Estimates, from a fitted model

For each compound: ML-estimated volume modulus [GPa]; ML-estimated melting temperature T_m [K]; ML-estimated highest zone-centre phonon frequency [cm⁻¹]
H2 O2 Sr1 32, 1000, 3900
O3 Pb1 Sc1 140, 1800, 640
O7 Pd2 Sm2 (Fd-3m) 190, 1900, 640
Co6 In5 130, 1200, 260
lanthanum monoxide 130, 2700, 300
Zn0.59Cu0.41CrFeS4 (Fd-3m) 90, 1400, 390
Br1 Eu1 Hg1 I3 18, 710, 170
Ge0.1Li0.03O2Si0.9 54, 1400, 1200